Output of a DFT surrogate for materials that may not exist.

| formula | theory | interface energy per unit area [J/m²] |
|---|---|---|
| LaRu2 on GaAs(001) | ML-r2SCAN | -1.54 |
| TaN on top of BP(110) | ML-r2SCAN | -0.01 |
| MgRh on top of ZnTe(001) | ML-r2SCAN | 0.15 |
| Ca on top of AlAs(001) | ML-r2SCAN | -2.25 |
| Ta$_{2}$C on top of CdTe(001) | ML-r2SCAN | 1.31 |
| YIn on CdSe(0001) | ML-r2SCAN | -1.71 |
| Mo$_{3}$Ga on top of c-BN(001) | ML-r2SCAN | 4.34 |
| ZrPd3 on AlN(10-10) | ML-r2SCAN | 2.09 |
| Au$_{2}$Ga on top of AlGaN$_{2}$(0001) | ML-r2SCAN | 0.91 |
| Ca$_{5}$Ge$_{3}$ on top of AlSb(001) | ML-r2SCAN | -0.43 |
| Hf$_{5}$Sn$_{3}$ on top of InGaP$_{2}$(110) | ML-r2SCAN | -0.26 |
| Pd on top of CdSe(10$\bar{1}$0) | ML-r2SCAN | 0.49 |
| Pt$_{3}$Te$_{4}$ on top of H-terminated diamond(111) | ML-r2SCAN | -0.37 |
| Nb$_{5}$Sb$_{4}$ on top of AlP(001) | ML-r2SCAN | 1.13 |
| AuGa on top of ZnTe(001) | ML-r2SCAN | 0.62 |
| Mg on top of diamond(111) | ML-r2SCAN | 2.86 |